A fitted model's guesses for known or invented materials.

Nb2ZnSi [P21/m] by ML-DFT (r2SCAN) -> plasma frequency 2.6 eV
ZrCu5 on InGaAs2(001) by ML-DFT (r2SCAN) -> interface energy 0.4 J/m²
C₃₂H₃₄B₂N₄O₄ [P-1, No. 2] by ML-r²SCAN+rVV10 -> predicted band gap 2.6 eV
film of V(110) on quartz-type GeO₂(0001) by ML-r²SCAN+rVV10 (remark: this method failed a lab check) -> work of separation 3.5 J/m²
1L-GaS in contact with NiSi₂(111) by ML-r²SCAN+rVV10 with HSE06 band edges (remark: this method failed a lab check) -> electron barrier 1.0 eV
Li₁₉Ga₈C₄₈(10-12) surface [P-3m1, No. 164] by an ML model of the study of adsorption in HSE06 (starting from r²SCAN's structures) -> adsorption energy of H by HSE06 -0.9 eV
BaCoF₅ [C2/c, No. 15] by ML-r²SCAN+U (remark: without LO-TO splitting) -> top optical phonon 580 cm-1
RhSi on a Ge(001) substrate by ML-r²SCAN with HSE06 band edges (remark: this method failed a lab check) -> electron barrier 0.6 eV
amorphous Si52H41N7 at 2.044 g/cm³ by ML-r²SCAN+rVV10 (remark: a learned potential made the glass) -> Young's modulus 71 GPa
CoGa deposited on SiO₂ by ML-DFT (r2SCAN) (remark: a learned potential made the glass; this method failed a lab check) -> effective work function 4.2 eV
CaMgGe [Pnma, No. 62] by ML-DFT (r2SCAN) (remark: without LO-TO splitting) -> top optical phonon 275 cm-1
In2Si2S7 [Fd-3m], interstitial H by an ML model of the study of a defect (r²SCAN, against HSE06's band edges) (remark: further charges may be stable) -> defect's formation energy in mid-gap, under the growth that favours it 0.7 eV